Rough figures, taken from calculations and perturbed at random

Compound; Symmetry; Case; Functional; Remark; Result
GeO2; -; mobile interstitial Mo, q = +5, rutile, unpaired electrons: 1; approximate r2SCAN; r2SCAN's barrier changed by +0.49 eV from the smaller supercell to the larger, so it may not be converged in the cell's size; kinetic barrier to long-range diffusion (along [0 1 0]) 2.85 eV
wurtzite ZnO; -; substitutional F on the O site in the first coordination shell of one In atom in place of a host Zn atom; approximate HSE06; -; binding energy in the neutral charge state -0.4 eV
α-quartz SiO2; -; C_Si substitutional defect and substitutional Ga on the Si site side by side; approximate HSE06; "some electrons of C_Si(-2) may be the host's own; the host may rearrange around C_Si(-2)"; Fermi-level-dependent binding energy at the conduction band's bottom -0.11 eV
cubic Sc2O3; Ia-3; one N atom in place of a host O atom directly beside N on the O sublattice; approximate HSE06; -; pair binding energy (N_O(+1) + N_O(+2) → N_O–N_O(+3)) 3.98 eV
CdTe; -; +2 state of mobile interstitial Ca, zinc-blende; approximate r2SCAN; -; rate-limiting migration barrier (in all three dimensions) 0.74 eV
zinc-blende SiGe; F-43m; P_Ge-O_i pair, an ordered alloy; approximate HSE06; -; binding energy in the neutral charge state 0.25 eV
zircon (ZrSiO4); -; nearest-neighbour configuration of a single O vacancy and the N_O substitutional defect; approximate HSE06; N_O–v_O(+4) may not be converged; location of ε(+4/+3) above the valence band edge 0.58 eV
α-Al2O3; -; interstitial O paired with interstitial O; approximate HSE06; -; thermodynamic +2/+1 level above the valence band 1.12 eV